Rough figures, taken from calculations and perturbed at random.

For reference, the approximate r2SCAN partition energy ΔE_part (in Ge relative to in Si) for the Ge/Si(110) heterojunction with Be on an interfacial Ge or Si site (1.59 x 10^14 cm^-2) is about -1.31 eV.
Approximate r2SCAN puts the partition energy ΔE_part (in Ge relative to in Si) for the Ge/Si(001) heterojunction with S on an interfacial Ge or Si site (1.69 x 10^14 cm^-2) at about 0.12 eV.
The transfer energy from bulk Ge to bulk Si₀.₅Ge₀.₅ obtained with approximate r2SCAN for substitutional Ga on Ge or Si sites at the Si₀.₅Ge₀.₅/Ge(001) interface (1.55 x 10^14 cm^-2) (remark: the alloy is an ordered stand-in) is about 0.15 eV.
The approximate HSE06 transfer energy from bulk Si to bulk Si₀.₅Ge₀.₅ for Ga in place of Ge or Si at the interface of Si0.5Ge0.5 on Si(110) (1.19×10¹⁴ per cm²) (remark: the alloy is an ordered stand-in) is -0.43 eV.
According to approximate r2SCAN, the partitioning energy (bulk In₀.₅Ga₀.₅As minus bulk InP) for Sn in place of Ga or In at the interface of In0.5Ga0.5As on InP(001) (1.43×10¹⁴ per cm²) equals about -0.19 eV.
As for O as an interstitial at the interface of Ge on Si0.25Ge0.75(001) (1.59×10¹⁴ per cm²) (remark: the alloy is an ordered stand-in), the partitioning energy (bulk Ge minus bulk Si₀.₂₅Ge₀.₇₅) with approximate HSE06 comes out at about 1.9 eV.
With the approximate r2SCAN functional, the transfer energy from bulk Si to bulk Si₀.₅Ge₀.₅ for N in place of Ge or Si at the interface of Si0.5Ge0.5 on Si(001) (1.69×10¹⁴ per cm²) (remark: another sort of site lies lower; the alloy is an ordered stand-in) works out to 0.09 eV.
Next is Ga substituting for Ge or Si at the Si₀.₇₅Ge₀.₂₅/Si(001) heterointerface (1.69 x 10^14 cm^-2) (remark: the alloy is an ordered stand-in), where approximate HSE06 puts the transfer energy from bulk Si to bulk Si₀.₇₅Ge₀.₂₅ at -0.18 eV.
Q: What is the approximate r2SCAN partitioning energy (bulk In₀.₅Al₀.₅As minus bulk In₀.₅Ga₀.₅As) for the In₀.₅Al₀.₅As/In₀.₅Ga₀.₅As(001) heterojunction with an interfacial Cl interstitial (1.44 x 10^14 cm^-2)? A: about -0.16 eV.
Our approximate r2SCAN estimate of the partitioning energy (bulk In₀.₅Al₀.₅As minus bulk In₀.₅Ga₀.₅As) for In₀.₅Al₀.₅As on (001) In₀.₅Ga₀.₅As with Sb substitution for As at the interface (1.44 x 10^14 cm^-2) is 0.2 eV.
The partitioning energy (bulk In₀.₂₅Ga₀.₇₅As minus bulk GaAs) that approximate r2SCAN assigns to Sn replacing Ga or In at the interface of In₀.₂₅Ga₀.₇₅As grown on GaAs(001) (1.56 x 10^14 cm^-2) is about -0.3 eV.
Modelling In₀.₅Al₀.₅P on (001) In₀.₅Ga₀.₅P with Bi substitution for P at the interface (1.55 x 10^14 cm^-2) with approximate HSE06, one finds that the partitioning energy (bulk In₀.₅Al₀.₅P minus bulk In₀.₅Ga₀.₅P) is about 0.23 eV.
When Br_i at the Si₀.₇₅Ge₀.₂₅/Si(001) heterointerface (1.69 x 10^14 cm^-2) (remark: the alloy is an ordered stand-in) is treated with approximate r2SCAN, the transfer energy from bulk Si to bulk Si₀.₇₅Ge₀.₂₅ is -0.22 eV.
Estimated partitioning energy (bulk Ge minus bulk Si₀.₂₅Ge₀.₇₅) for the Ge/Si₀.₂₅Ge₀.₇₅(001) heterojunction with an interfacial Ge or Si atom replaced by Tl (1.59 x 10^14 cm^-2) (remark: the alloy is an ordered stand-in) (approximate HSE06): about -0.2 eV.
Question: For the Ge/Si(110) heterojunction with S on an interfacial Ge or Si site (1.59 x 10^14 cm^-2), what is the partition energy ΔE_part (in Ge relative to in Si) in approximate HSE06? Answer: -0.43 eV.
Estimated transfer energy from bulk Si to bulk Si₀.₅Ge₀.₅ for As substituting for Ge or Si at the Si₀.₅Ge₀.₅/Si(001) heterointerface (1.69 x 10^14 cm^-2) (remark: the alloy is an ordered stand-in) (approximate r2SCAN): 0.07 eV.
Turning to Te substituting for Ge or Si at the Si₀.₅Ge₀.₅/Si(001) heterointerface (1.69 x 10^14 cm^-2) (remark: the alloy is an ordered stand-in), the approximate r2SCAN transfer energy from bulk Si to bulk Si₀.₅Ge₀.₅ amounts to about 0.2 eV.
